1. tetragonal CsRu$_2$Pd$_2$ (space group I4/mmm), (001) facet: ML-RPBE RPBE adsorption energy of CO -0.43 eV
2. monoclinic Sc$_2$W$_3$Ge$_4$ (space group P2$_1$/c), (210) facet: an ML model of the study of adsorption in HSE06+D4 (starting from r²SCAN's structures) adsorption energy of oxygen from HSE06 with the D4 dispersion correction -1.90 eV
3. Ti$_4$GaC$_3$ MAX phase, (0001) facet: ML-BEEF-vdW, on RPBE's structures H adsorption energy (BEEF-vdW) -1.24 eV
4. cubic ZrGe$_6$Al (space group Fm$\bar{3}$m), (111) facet: an ML model of the study of adsorption in HSE06 (starting from r²SCAN's structures) H adsorption energy (HSE06) -0.05 eV
5. tetragonal Nd$_2$MgGe$_2$ (space group P4/mbm), (201) facet: ML-r2SCAN r2SCAN-calculated adsorption energy E$_{ads}$ for CO -1.39 eV
6. tetragonal In$_3$Co$_2$Sn$_6$RuRh$_9$ (space group I$\bar{4}$m2), (001) facet: ML-RPBE RPBE adsorption energy of CH$_3$ 0.83 eV
7. monoclinic Sr$_6$TeSe$_2$S$_3$ (space group C2/m), (10$\bar{1}$) facet: an ML model of the study of adsorption in HSE06+D4 (starting from r²SCAN+rVV10's structures) ΔE$_{ads}$(CO) at the HSE06-D4 level -0.48 eV
8. HoY2O4 (space group Cmcm), (130) surface: an ML model of the study of adsorption in HSE06 (starting from r²SCAN's structures) H adsorption energy (HSE06) -1.09 eV
9. orthorhombic LaRe$_4$Ge$_2$ (space group Pnnm), (011) facet: ML-RPBE RPBE adsorption energy of OH -1.18 eV
10. tetragonal U$_2$Pt$_2$In (space group P4$_2$/mnm), (112) facet: an ML model of the study of adsorption in HSE06 (starting from r²SCAN's structures) energy of adsorption of CO from the Heyd–Scuseria–Ernzerhof (HSE06) functional -1.41 eV
11. PrRu2Rh3 (space group Cmcm), (100) surface: an ML model of the study of adsorption in HSE06+D4 (starting from r²SCAN's structures) adsorption energy of fluorine from HSE06 with the D4 dispersion correction -1.70 eV
12. cubic CoNiBeSi (space group F$\bar{4}$3m), (111) facet: an ML model of the study of adsorption in HSE06 (starting from r²SCAN's structures) energy of adsorption of OH from the Heyd–Scuseria–Ernzerhof (HSE06) functional -1.05 eV
13. orthorhombic Sc$_{11}$Te$_{10}$Se$_2$S (space group Immm), (001) facet: ML-r2SCAN r2SCAN-calculated adsorption energy E$_{ads}$ for NH$_2$ -0.84 eV
14. monoclinic TiMg$_{40}$Zn$_7$ (space group Cm), (120) facet: ML-RPBE carbon adsorption energy calculated with the RPBE functional 2.36 eV
15. monoclinic Mg$_2$Cu$_5$O$_7$ (space group P2$_1$), (10$\bar{1}$) facet: ML-r2SCAN r2SCAN-calculated adsorption energy E$_{ads}$ for COOH -1.10 eV
16. tetragonal Zr$_2$Co$_2$Ga (space group P4/mbm), (201) facet: ML-r2SCAN r2SCAN-calculated oxygen adsorption energy ΔE_O -2.19 eV
17. monoclinic Gd$_2$GeO$_5$ (space group P2$_1$/c), (100) facet: an ML model of the study of adsorption in HSE06+D4 (starting from r²SCAN's structures) ΔE$_{ads}$(OH) at the HSE06-D4 level 2.00 eV
18. triclinic Fe$_3$PtSi$_2$ (space group P$\bar{1}$), (100) facet: ML-r2SCAN r2SCAN-calculated hydrogen adsorption energy ΔE_H -0.34 eV
19. Ti$_3$AlC$_2$ MAX phase, (10$\bar{1}$0) facet: an ML model of the study of adsorption in HSE06+D4 (starting from r²SCAN's structures) adsorption energy of chlorine from HSE06 with the D4 dispersion correction -2.50 eV
20. monoclinic CuPdAsSe$_2$ (space group Pm), (100) facet: ML-RPBE RPBE adsorption energy of CO -0.30 eV
21. orthorhombic Ba$_2$Ir$_4$Sn$_5$ (space group Cmcm), (130) facet: ML-RPBE hydrogen adsorption energy calculated with the RPBE functional -0.69 eV
22. orthorhombic DyNiP (space group Pnma), (101) facet: an ML model of the study of adsorption in HSE06+D4 (starting from r²SCAN's structures) adsorption energy of fluorine from HSE06 with the D4 dispersion correction -2.80 eV
23. hexagonal Ni$_2$TiRu (space group P6$_3$/mmc), (10$\bar{1}$2) facet: ML-r2SCAN r2SCAN-calculated sulfur adsorption energy ΔE_S -2.93 eV
24. orthorhombic TaWBe$_2$ (space group Amm2), (111) facet: an ML model of the study of adsorption in HSE06 (starting from r²SCAN's structures) H adsorption energy (HSE06) -1.20 eV
25. triclinic LaPtThN$_3$ (space group P$\bar{1}$), (001) facet: ML-r2SCAN r2SCAN-calculated hydrogen adsorption energy ΔE_H -0.41 eV
26. rhombohedral Mn$_2$Ru$_2$In (space group R$\bar{3}$m), (0001) facet: an ML model of the study of adsorption in HSE06+D4 (starting from r²SCAN's structures) adsorption energy of oxygen from HSE06 with the D4 dispersion correction -0.24 eV
27. triclinic Na$_3$AgNb$_2$Sb$_2$O$_{12}$ (space group P$\bar{1}$), (10$\bar{1}$) facet: ML-r2SCAN r2SCAN-calculated oxygen adsorption energy ΔE_O 2.20 eV
28. trigonal Bi$_4$AlTe$_7$ (space group P$\bar{3}$m1), (0001) facet: an ML model of the study of adsorption in HSE06+D4 (starting from r²SCAN's structures) ΔE$_{ads}$(NH$_3$) at the HSE06-D4 level -0.53 eV
29. orthorhombic CaZnPd$_7$Pt$_5$ (space group Cmcm), (131) facet: ML-r2SCAN r2SCAN-calculated chlorine adsorption energy ΔE_Cl -1.59 eV
30. SrLa2Zn9 (space group R-3m), (10-14) surface: ML-r2SCAN r2SCAN-calculated oxygen adsorption energy ΔE_O -1.99 eV
31. orthorhombic Ca$_3$In$_2$O$_6$ (space group Pbam), (041) facet: ML-RPBE oxygen adsorption energy calculated with the RPBE functional 2.19 eV
32. Nd5Pb3Ge (space group P63/mcm), (10-10) surface: an ML model of the study of adsorption in HSE06 (starting from r²SCAN's structures) S adsorption energy (HSE06) -2.87 eV